Estimates from a network trained on simulations for possibly hypothetical materials (not calculations).

ML-hybrid DFT (HSE06) run on monoclinic Y₄MgZnCr₂O₁₂(201) slab [Cm, monoclinic], from the bulk band edges finished: ionization potential = 6.53 eV
ML-r2SCAN+rVV10 run on As₃Pt (100) [Pm-3n] with a Ba₄As₂O (001) overlayer (remark: this method failed a lab check) finished: work per unit area to separate the interface into two free surfaces = 1.14 J/m^2
ML-DFT (r2SCAN) run on orthorhombic Cs₂KAuGa₄(011) slab [Pmmn, orthorhombic] finished: ionization potential = 2.11 eV
ML-DFT (r2SCAN) run on amorphous Co₈₇Hf₇W₆ (remark: a learned potential made the glass) finished: mass density ρm = 10.50 g/cm³
ML-r2SCAN+rVV10 run on bilayer Bi2TeS2 (remark: this method failed a lab check) finished: energy per unit area required to separate the layers = 0.278 J/m^2
ML-DFT (r2SCAN) run on trigonal CsFe₂Cl₆(10-11) slab [P-31m, trigonal] finished: specific surface energy = 0.12 J/m^2
ML-HSE06 + spin-orbit coupling run on In₀.₈₁₂₅Ga₀.₁₈₇₅As₀.₈₁₂₅Sb₀.₁₈₇₅/InₓAl₁₋ₓAs (x = 0.375), strained to InAs (001) (remark: this method failed a lab check) finished: VBO (In₀.₈₁₂₅Ga₀.₁₈₇₅As₀.₈₁₂₅Sb₀.₁₈₇₅ relative to In₀.₃₇₅Al₀.₆₂₅As) = 0.29 eV
ML-HSE06 + spin-orbit coupling run on InAs/AlP on GaSb(001) (remark: this method failed a lab check) finished: VBO (InAs relative to AlP) = 0.36 eV
ML-DFT (r2SCAN) run on CsMoO3(IO3) [Pm] finished: effective mass of a hole (m*h) = 4.5 m0
ML-DFT (r2SCAN) run on tetragonal Y₄Ru₃Ag [P4/mmm, tetragonal] finished: formation energy = -0.34 eV/atom
ML-DFT (r2SCAN) run on orthorhombic Bi₂InO₄F [Ama2, orthorhombic] finished: effective mass of a hole (m*h) = 2.14 m0
ML-HSE06 + spin-orbit coupling run on Hg0.4375Cd0.5625Te/Hg0.25Zn0.0625Cd0.6875Te on CdTe(001) (remark: this method failed a lab check) finished: CBO (Hg₀.₂₅Zn₀.₀₆₂₅Cd₀.₆₈₇₅Te relative to Hg₀.₄₃₇₅Cd₀.₅₆₂₅Te) = 0.23 eV
ML-DFT (r2SCAN) run on Ba8Lu3RhTa4O24 [C222] finished: formation energy = -3.30 eV/atom
ML-DFT (r2SCAN) run on amorphous 35.7Al₂O₃·23La₂O₃·41.3SiO₂ (remark: a learned potential made the glass) finished: predicted band gap Eg including band-tail states = 4.33 eV
an ML model of a dielectric-dependent hybrid + spin-orbit coupling run on KNbₓSb₁₋ₓO₃ (x = 0.25)/BaₓSr₁₋ₓTiO₃ (x = 0.5), strained to KTa₀.₅Nb₀.₅O₃ (001) (remark: this method failed a lab check) finished: VBO (KNb₀.₂₅Sb₀.₇₅O₃ relative to Ba₀.₅Sr₀.₅TiO₃) = -0.75 eV
ML-hybrid DFT (HSE06) run on orthorhombic NaTcSi₂O₈ [Cmcm, orthorhombic] finished: ion-clamped dielectric constant = 3.03